Estimated by a model fitted to DFT

Nd₂S₃(101) on top of Sm₂O₂Te(103) | surrogate r2SCAN+rVV10 | work of separation 0.84 J/m²
C2/m CuAl(001) on Fm-3m Pt(110) | surrogate r2SCAN+rVV10 | work of separation 5.16 J/m²
Na(110) on a NaCl(110) substrate | surrogate r2SCAN+rVV10 (remark: this method failed a lab check: a work of adhesion's change between two substrates) | work of separation 0.33 J/m²
AlB2-type YSi₂(11-20) on top of GdTaO₄(010) | surrogate r2SCAN+rVV10 (remark: this method failed a lab check: work of separation) | work of separation 0.93 J/m²
R-3m NaInSe2(10-14) on Cmc21 Ag5SbS4(010) | surrogate r2SCAN+rVV10 | work of separation 0.49 J/m²
TaN(10-10) [P-6m2] on top of monoclinic Ga₂O₃(100) | surrogate r2SCAN+rVV10 (remark: this method failed a lab check: work of separation) | work of separation 2.3 J/m²
Fm-3m Ir(110) on R-3m NaHoS2(10-14) | surrogate r2SCAN+rVV10 (remark: this method failed a lab check: work of separation) | work of separation 2.12 J/m²
PdS(110) on top of CdTe(110) | surrogate r2SCAN+rVV10 | work of separation 0.61 J/m²
Mo₂B(101) on top of rhombohedral GeTe(11-20) | surrogate r2SCAN+rVV10 (remark: this method failed a lab check: work of separation) | work of separation 2.67 J/m²
Fe₂B(001) on top of SnNb₂O₆(11-1) | surrogate r2SCAN+rVV10 (remark: this method failed a lab check: work of separation) | work of separation 1.3 J/m²
ThO₂(111) on top of AgGaSe₂(101) | surrogate r2SCAN+rVV10 | work of separation 0.73 J/m²
TiN(100) on top of CaTi₂O₄(010) | surrogate r2SCAN+rVV10 | work of separation 1.77 J/m²